{"compound": "thorium tellurite", "space_group": "#4", "method": "ML-r²SCAN", "static dielectric constant ε_0": 14}
{"compound": "Al (111)/GeO2 (101) (rutile structure) interface", "method": "ML-r²SCAN+rVV10", "remark": "this method failed a lab check", "interfacial work of separation [J/m^2]": 2.2}
{"compound": "Ca2SnS3", "space_group": "#71", "system": "at 300 K", "method": "ML-r²SCAN+rVV10", "lattice thermal conductivity κ_l in the absence of isotopic disorder [W/m-K]": 4}
{"compound": "pseudo-scheelite caesium perrhenate (010)", "method": "ML-r²SCAN", "E_surf [J/m^2]": 0.1}
{"compound": "Al", "space_group": "Fm-3m", "system": "dilute Sn solute", "method": "ML-r²SCAN", "solution energy relative to the elemental solute [eV]": 1.1}
{"compound": "MgGa2/AlGaAs2 (110)", "method": "ML-r²SCAN", "interfacial energy γ [J/m^2]": 0.6}
{"compound": "Ta5Rh4Si", "space_group": "P4/mmm", "method": "ML-r²SCAN", "formation energy per atom [eV per atom]": -0.5}
{"compound": "1L BiOBr supported on As (01-12)", "method": "ML-r²SCAN+rVV10 with HSE06 band edges", "remark": "this method failed a lab check", "Φ_Bn [eV]": -0.2}
{"compound": "In2Ga3SiF15", "space_group": "#147", "method": "ML-r²SCAN", "formation energy per atom [eV per atom]": -2.8}
{"compound": "AlTiPo3I", "space_group": "P-3m1", "system": "(0001) surface", "method": "ML-r²SCAN+D4", "work function φ [eV]": 5.2}
{"compound": "Fr2Y6Sn18Pt3Au2", "space_group": "#63", "method": "ML-r²SCAN", "elastic shear modulus [GPa]": 27}
{"compound": "copper aluminium disulphide", "space_group": "#122", "method": "ML-r²SCAN+rVV10, quasi-harmonic to first order", "direction-averaged linear expansion coefficient α_L(300 K) computed with the r2SCAN functional [×10⁻⁶ K⁻¹]": 8}